## V₃K₃O₈ [P3̄m1], N incorporated on the K sublattice (N_K)
ML-r2SCAN with HSE06 band edges results
remark: further charges may be stable
(0/-) CTL above the VBM: 2.02 eV

## MgAg₂GeS₄ [I4̄], Sb incorporated on the Ge sublattice (Sb_Ge)
ML-r2SCAN with HSE06 band edges results
remark: further charges may be stable
(0/-) CTL above the VBM: 1.79 eV

## GaN [P6₃mc], B incorporated on the N sublattice (B_N)
ML-HSE06 results
remark: further charges may be stable
(0/-) CTL above the VBM: 1.65 eV

## BiPdHo [F4̄3m], H interstitial (Hᵢ)
ML-HSE06 results
remark: further charges may be stable; 4f levels left out
(0/-) CTL above the VBM: 0.00 eV

## β-In₂S₃, P incorporated on the S sublattice (P_S)
ML-HSE06 results
remark: further charges may be stable
(0/-) CTL above the VBM: 0.60 eV

## Ta₃Li₈Sb₃P₂O₂₄ [I4/mmm], P on the Ta site (P_Ta)
ML-HSE06 results
remark: further charges may be stable
(0/-) CTL above the VBM: 3.66 eV

## Ag2Cr2PS6 [C2/m], P vacancy
ML-HSE06 results
remark: further charges may be stable
(0/-) CTL above the VBM: 0.69 eV

## PdS [P4₂/m], As incorporated on the S sublattice (As_S)
ML-HSE06 results
remark: further charges may be stable
(0/-) CTL above the VBM: 0.69 eV